Machine-learning estimates, not calculations

| crystal | symmetry | case | method | remark | result |
|---|---|---|---|---|---|
| α-Al2O3 | R-3c | Te on O's site next to Zr on Al's site | ML-predicted HSE | shallow levels aren't counted | donor level (1+/0) below E_c 2.07 eV |
| gallium mononitride (GaN) | - | (Be(i) + H(i)) complex | estimated HSE | shallow levels aren't counted | transition level (3+/1+) below E_c 1.76 eV |